README: all listed values are machine-learned estimates of what the stated method would give and should not be cited as calculations or measurements. Some random noise has been added.

The surrogate DFT-r2SCAN number for the bulk-to-interface transfer energy (dopant energy at the best interface site minus that in the semiconductor) of substitutional Sb at the Ge(110) face beneath a layer of Zr5Si3 (remark: an idealized interface) is -1.1 eV.
This section concerns a single N atom replacing Si at the Ru/SiGe(110) interface (remark: an idealized interface), whose best-site segregation energy in surrogate DFT-r2SCAN is about -1.83 eV.
The surrogate DFT-r2SCAN data give the best-site segregation energy for substitutional Sb at the Si(110) face beneath a layer of RhO2 (remark: an idealized interface) as -2.00 eV.
Within the surrogate DFT-r2SCAN approximation, the segregation energy for RhSi on Si(110) with an interstitial F atom at the interface (remark: an idealized interface) takes the value -1.66 eV.
Modelling a substitutional Mg atom where Hf5Ge3 meets Si(100) (remark: an idealized interface) with surrogate DFT-r2SCAN, one finds that the best-site segregation energy is -3.09 eV.
The table lists the surrogate DFT-r2SCAN best-site segregation energy for Al substituting for Si at the interface between Ta2Ni and Si(111) (remark: an idealized interface) as -1.78 eV.
Next is Se on the Si sublattice at the buried interface of CaBi2 (relaxed from COD 7226121)-covered SiGe(100) (remark: an idealized interface), where surrogate DFT-r2SCAN puts the segregation energy (negative when the best interface site is more stable than a site inside the semiconductor) at about -2.2 eV.
